Surrogate-model predictions

Diffusion of the C_O-V_O complex in α-quartz GeO2 (P3_121) (charge state -2) was studied in estimated DFT-HSE06, where its migration barrier equals 3.56 eV.

P migration by the vacancy mechanism in HfO2 (Pca21) (polar orthorhombic, on O's site, paired with a vacancy of O, charge +1) was studied in ML-estimated DFT-r2SCAN, where its migration barrier equals 1.68 eV.

Within ML-predicted DFT-r2SCAN, migration of the iron interstitial in orthorhombic Si2N2O (Cmc2_1) (charge state +1) is found to have a migration barrier of 0.39 eV.

Migration of the chromium interstitial in rutile TiO2 (P4_2/mnm) (charge state +2) was studied in ML-predicted DFT-r2SCAN, where its migration barrier equals 1.48 eV.

Diffusion of the O_As-V_As complex in zinc-blende GaAs (F-43m) (charge state 0) was studied in ML-DFT-r2SCAN, where its migration barrier equals 2.63 eV.

Diffusion of the Ag_C-V_C complex in rock-salt TiC (Fm-3m) was studied in estimated DFT-r2SCAN, where its migration barrier equals 4.69 eV.

Ar migration by the interstitial mechanism in InGaZnO4 (P2/m) (ordered crystalline, charge 0) was studied in surrogate DFT-r2SCAN, where its migration barrier equals 1.09 eV.

Within ML-predicted DFT-r2SCAN, migration of the iron interstitial in wurtzite AlN (P6_3mc) (charge state +3) is found to have a migration barrier of 2.01 eV.